Ti5H36C22SeN6O3 (#2) by ML-r2SCAN+rVV10 -> mean electron mass 21.0 m_e
C13H13MnO5 (C2) by ML-r2SCAN+rVV10 -> mean electron mass 11.1 m_e
FrNa2AgO2 (I4/mmm) by ML-r2SCAN+rVV10 -> mean electron mass 0.65 m_e
Ge20H22F4O6S2 (C2) by ML-r2SCAN+rVV10 -> mean electron mass 1.82 m_e